{"formula": "amorphous silicon boron zirconium oxynitride (B/(Si+B+Zr) = 0.23, Zr/(Si+B+Zr) = 0.11, N/(N+O) = 0.12)", "xc": "ML-r²SCAN+rVV10", "remark": "a learned potential made the glass", "density (d) [g/cm³]": 2.54}
{"formula": "amorphous phosphorus yttrium tantalum oxynitride (Y/(P+Y+Ta) = 0.21, Ta/(P+Y+Ta) = 0.05, N/(N+O) = 0.31)", "xc": "ML-r²SCAN+rVV10", "remark": "a learned potential made the glass", "density (d) [g/cm³]": 3.56}
{"formula": "amorphous Sn52Al36Ga12 oxide", "xc": "ML-r²SCAN+rVV10", "remark": "a learned potential made the glass", "density (d) [g/cm³]": 5.50}
{"formula": "amorphous As0.25Sb0.36Se0.39", "xc": "ML-r²SCAN+rVV10", "remark": "a learned potential made the glass", "density (d) [g/cm³]": 5.25}
{"formula": "amorphous Ta0.7Ge0.16Nb0.14O2.42", "xc": "ML-r²SCAN+rVV10", "remark": "a learned potential made the glass", "density (d) [g/cm³]": 6.48}
{"formula": "amorphous Ba49Ti43Y8 oxide", "xc": "ML-r²SCAN+rVV10", "remark": "a learned potential made the glass", "density (d) [g/cm³]": 4.73}
{"formula": "amorphous Y0.59Ge0.41O1.705", "xc": "ML-r²SCAN+rVV10", "remark": "a learned potential made the glass", "density (d) [g/cm³]": 4.97}
{"formula": "amorphous La82Ta18 oxide", "xc": "ML-r²SCAN+rVV10", "remark": "a learned potential made the glass", "density (d) [g/cm³]": 6.68}
{"formula": "amorphous In0.92Sn0.08", "xc": "ML-r²SCAN+rVV10", "remark": "a learned potential made the glass", "density (d) [g/cm³]": 6.47}
{"formula": "amorphous lanthanum hafnium silicon oxynitride (Hf/(La+Hf+Si) = 0.37, Si/(La+Hf+Si) = 0.08, N/(N+O) = 0.14)", "xc": "ML-r²SCAN+rVV10", "remark": "a learned potential made the glass", "density (d) [g/cm³]": 7.15}
{"formula": "amorphous Y0.82Nb0.18O1.68", "xc": "ML-r²SCAN+rVV10", "remark": "a learned potential made the glass", "density (d) [g/cm³]": 5.17}
{"formula": "amorphous Fe0.8Ta0.05B0.15", "xc": "ML-r2SCAN", "remark": "a learned potential made the glass", "density (d) [g/cm³]": 8.21}
{"formula": "amorphous P0.79Si0.21O2.4", "xc": "ML-r²SCAN+rVV10", "remark": "a learned potential made the glass", "density (d) [g/cm³]": 2.49}
{"formula": "amorphous As0.03Sb0.05Se0.92", "xc": "ML-r²SCAN+rVV10", "remark": "a learned potential made the glass", "density (d) [g/cm³]": 4.33}
{"formula": "amorphous Te0.5Si0.34Hf0.16O2", "xc": "ML-r²SCAN+rVV10", "remark": "a learned potential made the glass", "density (d) [g/cm³]": 5.00}
{"formula": "amorphous silicon yttrium oxynitride (Y/(Si+Y) = 0.06, N/(N+O) = 0.39)", "xc": "ML-r²SCAN+rVV10", "remark": "a learned potential made the glass", "density (d) [g/cm³]": 2.80}
{"formula": "a-SiLaTiOx (Si:La:Ti = 45:43:12)", "xc": "ML-r²SCAN+rVV10", "remark": "a learned potential made the glass", "density (d) [g/cm³]": 4.51}
{"formula": "amorphous Co32Si28La20Hf20 oxide", "xc": "ML-r²SCAN+rVV10", "remark": "a learned potential made the glass", "density (d) [g/cm³]": 5.67}
{"formula": "amorphous Cu73Zr20Al3Hf4", "xc": "ML-r2SCAN", "remark": "a learned potential made the glass", "density (d) [g/cm³]": 8.43}
{"formula": "amorphous Fe0.5Hf0.28P0.22", "xc": "ML-r2SCAN", "remark": "a learned potential made the glass", "density (d) [g/cm³]": 9.85}
{"formula": "amorphous Ge0.83Al0.17O1.92", "xc": "ML-r²SCAN+rVV10", "remark": "a learned potential made the glass", "density (d) [g/cm³]": 3.58}
{"formula": "amorphous N49P26B25 oxide", "xc": "ML-r²SCAN+rVV10", "remark": "a learned potential made the glass", "density (d) [g/cm³]": 2.95}
{"formula": "amorphous Fe0.64W0.12Sr0.11P0.13", "xc": "ML-r2SCAN", "remark": "a learned potential made the glass", "density (d) [g/cm³]": 7.66}
{"formula": "amorphous Hf0.56Al0.21Si0.16Ti0.07O1.895", "xc": "ML-r²SCAN+rVV10", "remark": "a learned potential made the glass", "density (d) [g/cm³]": 6.82}